Machine-learning estimates for real and hypothetical materials:

- 4H-SiC channel with an amorphous Ti$_{0.8}$Zn$_{0.2}$O$_{1.8}$ dielectric: ML-r2SCAN with hybrid band edges (remark: a learned potential made the glass; this method failed a lab check) conduction-band offset ΔE$_c$ (Ti$_{0.8}$Zn$_{0.2}$O$_{1.8}$ relative to 4H-SiC) -0.3 eV
- InP channel with an amorphous Ta$_{0.9}$Ga$_{0.1}$O$_{2.4}$ dielectric: ML-r2SCAN with hybrid band edges (remark: a learned potential made the glass; this method failed a lab check) conduction-band offset ΔE$_c$ (Ta$_{0.9}$Ga$_{0.1}$O$_{2.4}$ relative to InP) 1.9 eV
- SiGe channel with an amorphous Al$_{0.9}$Si$_{0.1}$O$_{1.13}$N$_{0.28}$ dielectric: ML-r2SCAN with hybrid band edges (remark: a learned potential made the glass; this method failed a lab check) conduction-band offset ΔE$_c$ (Al$_{0.9}$Si$_{0.1}$O$_{1.13}$N$_{0.28}$ relative to SiGe) 1.9 eV
- GaAs channel with an amorphous In$_2$O$_3$ dielectric: ML-r2SCAN with hybrid band edges (remark: a learned potential made the glass; this method failed a lab check) conduction-band offset ΔE$_c$ (In$_2$O$_3$ relative to GaAs) -1.4 eV
- Si channel with an amorphous Zr$_{0.9}$Nb$_{0.1}$O$_{2.05}$ dielectric: ML-r2SCAN with hybrid band edges (remark: a learned potential made the glass; this method failed a lab check) conduction-band offset ΔE$_c$ (Zr$_{0.9}$Nb$_{0.1}$O$_{2.05}$ relative to Si) 0.8 eV
- InAlAs$_2$ channel with an amorphous B$_{0.8}$Dy$_{0.2}$O$_{1.5}$ dielectric: ML-r2SCAN with hybrid band edges (remark: a learned potential made the glass; this method failed a lab check; 4f levels left out) conduction-band offset ΔE$_c$ (B$_{0.8}$Dy$_{0.2}$O$_{1.5}$ relative to InAlAs$_2$) 3.1 eV
- Ge channel with an amorphous Sc$_{0.7}$Al$_{0.3}$O$_{1.5}$ dielectric: ML-r2SCAN with hybrid band edges (remark: a learned potential made the glass; this method failed a lab check) conduction-band offset ΔE$_c$ (Sc$_{0.7}$Al$_{0.3}$O$_{1.5}$ relative to Ge) 2.8 eV
- ML WSe$_2$ channel with an amorphous LuO$_{1.29}$N$_{0.14}$ dielectric: ML-r2SCAN with hybrid band edges (remark: a learned potential made the glass; this method failed a lab check) conduction-band offset ΔE$_c$ (Lu$_1$O$_{1.29}$N$_{0.14}$ relative to WSe$_2$) 2.4 eV
- amorphous N0.8Zr0.2O2.4 on GaN: ML-r2SCAN with hybrid band edges (remark: a learned potential made the glass; this method failed a lab check) conduction-band offset ΔE$_c$ (N$_{0.8}$Zr$_{0.2}$O$_{2.4}$ relative to GaN) 2.3 eV
- amorphous B0.5La0.5O0.91N0.39 on Ge: ML-r2SCAN with hybrid band edges (remark: a learned potential made the glass; this method failed a lab check) conduction-band offset ΔE$_c$ (B$_{0.5}$La$_{0.5}$O$_{0.91}$N$_{0.39}$ relative to Ge) 2.7 eV
- amorphous Ti0.6Zn0.4O1.6 on GaP: ML-r2SCAN with hybrid band edges (remark: a learned potential made the glass; this method failed a lab check) conduction-band offset ΔE$_c$ (Ti$_{0.6}$Zn$_{0.4}$O$_{1.6}$ relative to GaP) 0.5 eV
- amorphous Ta0.9La0.1O2.4 on GaN: ML-r2SCAN with hybrid band edges (remark: a learned potential made the glass; this method failed a lab check) conduction-band offset ΔE$_c$ (Ta$_{0.9}$La$_{0.1}$O$_{2.4}$ relative to GaN) 1.4 eV
- GaAs channel with an amorphous LaNO$_4$ dielectric: ML-r2SCAN with hybrid band edges (remark: a learned potential made the glass; this method failed a lab check) conduction-band offset ΔE$_c$ (LaNO$_4$ relative to GaAs) 1.7 eV
- 4H-SiC channel with an amorphous Si$_{0.6}$Ti$_{0.4}$O$_{1.71}$N$_{0.19}$ dielectric: ML-r2SCAN with hybrid band edges (remark: a learned potential made the glass; this method failed a lab check) conduction-band offset ΔE$_c$ (Si$_{0.6}$Ti$_{0.4}$O$_{1.71}$N$_{0.19}$ relative to 4H-SiC) 0.8 eV
- ML WS$_2$ channel with an amorphous Ti$_{0.8}$Ta$_{0.2}$O$_{2.1}$ dielectric: ML-r2SCAN with hybrid band edges (remark: a learned potential made the glass; this method failed a lab check) conduction-band offset ΔE$_c$ (Ti$_{0.8}$Ta$_{0.2}$O$_{2.1}$ relative to WS$_2$) 0.1 eV
- 4H-SiC channel with an amorphous B$_{0.8}$Y$_{0.2}$O$_{1.5}$ dielectric: ML-r2SCAN with hybrid band edges (remark: a learned potential made the glass; this method failed a lab check) conduction-band offset ΔE$_c$ (B$_{0.8}$Y$_{0.2}$O$_{1.5}$ relative to 4H-SiC) 2.5 eV
- Si channel with an amorphous TaO$_{1.52}$N$_{0.65}$ dielectric: ML-r2SCAN with hybrid band edges (remark: a learned potential made the glass; this method failed a lab check) conduction-band offset ΔE$_c$ (Ta$_1$O$_{1.52}$N$_{0.65}$ relative to Si) 0.2 eV
- InGaAs$_2$ channel with an amorphous Dy$_{0.8}$La$_{0.2}$O$_{1.09}$N$_{0.27}$ dielectric: ML-r2SCAN with hybrid band edges (remark: a learned potential made the glass; this method failed a lab check; 4f levels left out) conduction-band offset ΔE$_c$ (Dy$_{0.8}$La$_{0.2}$O$_{1.09}$N$_{0.27}$ relative to InGaAs$_2$) 2.1 eV
- ML WS$_2$ channel with an amorphous MgO dielectric: ML-r2SCAN with hybrid band edges (remark: a learned potential made the glass; this method failed a lab check) conduction-band offset ΔE$_c$ (MgO relative to WS$_2$) 2.6 eV
- GaN channel with an amorphous Nb$_{0.8}$La$_{0.2}$O$_{2.3}$ dielectric: ML-r2SCAN with hybrid band edges (remark: a learned potential made the glass; this method failed a lab check) conduction-band offset ΔE$_c$ (Nb$_{0.8}$La$_{0.2}$O$_{2.3}$ relative to GaN) 1.0 eV
- amorphous Sn0.8Zr0.2O1.22N0.52 on GaN: ML-r2SCAN with hybrid band edges (remark: a learned potential made the glass; this method failed a lab check) conduction-band offset ΔE$_c$ (Sn$_{0.8}$Zr$_{0.2}$O$_{1.22}$N$_{0.52}$ relative to GaN) -0.6 eV
- amorphous Nb0.5Lu0.5O1.71N0.19 on AlGaAs2: ML-r2SCAN with hybrid band edges (remark: a learned potential made the glass; this method failed a lab check) conduction-band offset ΔE$_c$ (Nb$_{0.5}$Lu$_{0.5}$O$_{1.71}$N$_{0.19}$ relative to AlGaAs$_2$) 0.2 eV
- Si channel with an amorphous Al$_{0.8}$Ti$_{0.2}$O$_{1.6}$ dielectric: ML-r2SCAN with hybrid band edges (remark: a learned potential made the glass; this method failed a lab check) conduction-band offset ΔE$_c$ (Al$_{0.8}$Ti$_{0.2}$O$_{1.6}$ relative to Si) 0.9 eV
- 4H-SiC channel with an amorphous Si$_{0.8}$La$_{0.2}$O$_{1.16}$N$_{0.5}$ dielectric: ML-r2SCAN with hybrid band edges (remark: a learned potential made the glass; this method failed a lab check) conduction-band offset ΔE$_c$ (Si$_{0.8}$La$_{0.2}$O$_{1.16}$N$_{0.5}$ relative to 4H-SiC) 2.1 eV
- GaAs channel with an amorphous Ge$_{0.8}$B$_{0.2}$O$_{1.9}$ dielectric: ML-r2SCAN with hybrid band edges (remark: a learned potential made the glass; this method failed a lab check) conduction-band offset ΔE$_c$ (Ge$_{0.8}$B$_{0.2}$O$_{1.9}$ relative to GaAs) 1.3 eV
- 4H-SiC channel with an amorphous Nb$_{0.7}$Zr$_{0.3}$O$_{2.35}$ dielectric: ML-r2SCAN with hybrid band edges (remark: a learned potential made the glass; this method failed a lab check) conduction-band offset ΔE$_c$ (Nb$_{0.7}$Zr$_{0.3}$O$_{2.35}$ relative to 4H-SiC) -0.2 eV
- ML MoS$_2$ channel with an amorphous Y$_2$Zn$_2$O$_5$ dielectric: ML-r2SCAN with hybrid band edges (remark: a learned potential made the glass; this method failed a lab check) conduction-band offset ΔE$_c$ (Y$_2$Zn$_2$O$_5$ relative to MoS$_2$) 2.2 eV
- SiGe channel with an amorphous Si$_{0.9}$Al$_{0.1}$O$_{1.95}$ dielectric: ML-r2SCAN with hybrid band edges (remark: a learned potential made the glass; this method failed a lab check) conduction-band offset ΔE$_c$ (Si$_{0.9}$Al$_{0.1}$O$_{1.95}$ relative to SiGe) 3.6 eV
- 4H-SiC channel with an amorphous B$_{0.7}$Tb$_{0.3}$O$_{1.5}$ dielectric: ML-r2SCAN with hybrid band edges (remark: a learned potential made the glass; this method failed a lab check; 4f levels left out) conduction-band offset ΔE$_c$ (B$_{0.7}$Tb$_{0.3}$O$_{1.5}$ relative to 4H-SiC) 2.0 eV
- InAlAs$_2$ channel with an amorphous Ga$_{0.9}$Sr$_{0.1}$O$_{1.45}$ dielectric: ML-r2SCAN with hybrid band edges (remark: a learned potential made the glass; this method failed a lab check) conduction-band offset ΔE$_c$ (Ga$_{0.9}$Sr$_{0.1}$O$_{1.45}$ relative to InAlAs$_2$) -0.1 eV
- InAs channel with an amorphous B$_2$Hf$_2$O$_7$ dielectric: ML-r2SCAN with hybrid band edges (remark: a learned potential made the glass; this method failed a lab check) conduction-band offset ΔE$_c$ (B$_2$Hf$_2$O$_7$ relative to InAs) 4.1 eV
- 4H-SiC channel with an amorphous Be$_{0.6}$Sr$_{0.4}$O dielectric: ML-r2SCAN with hybrid band edges (remark: a learned potential made the glass; this method failed a lab check) conduction-band offset ΔE$_c$ (Be$_{0.6}$Sr$_{0.4}$O$_1$ relative to 4H-SiC) 0.5 eV